Estimated by a model fitted to DFT

According to estimated HSE06, a Be_C substitution paired with Lu replacing a C atom in diamond (remark: shallow levels aren't counted) has a transition level above valence band (+2/+1) of 0.13 eV.

At the ML-estimated HSE06 level, the Te_C-V_Si pair in 4H-SiC (space group P63mc) (remark: shallow levels aren't counted) shows a 0/-1 charge-state transition energy above the VBM of 2.06 eV.

According to surrogate HSE06, a complex of an Al atom occupying a Si site and an extra, interstitial Cl atom in orthorhombic Si2N2O (remark: shallow levels aren't counted) has a -1/-2 level, VBM-referenced of 3.53 eV.

According to surrogate HSE06, Ca substituting for Hf and one Li atom in place of a host Hf atom side by side in monoclinic HfO2 (remark: shallow levels aren't counted) has a thermodynamic -2/-3 level above the valence band of 1.68 eV.

At the estimated HSE06 level, K on Ga's site next to La on Ga's site in wurtzite GaN (remark: shallow levels aren't counted) shows a transition level above valence band (+1/0) of 0.4 eV.

According to surrogate HSE06, Nb at a site normally held by Zn adjacent to the Ga-on-Zn substitution in wurtzite ZnO (space group P63mc) (remark: shallow levels aren't counted) has a (+3/+2) level measured from the valence band maximum of 1.6 eV.

According to ML-HSE06, the first-neighbour pair formed by substitutional W on the Ga site and Mg on the Zn sublattice in InGaZnO4 (space group P2/m) (an ordered alloy) (remark: shallow levels aren't counted) has a transition level for +3/+2 relative to the VBM of 1.99 eV.

According to ML-estimated HSE06, the Ni-on-In substitution and the B_In substitutional defect on neighbouring sites in zinc-blende InP (remark: shallow levels aren't counted) has a transition level above valence band (0/-1) of 0.36 eV.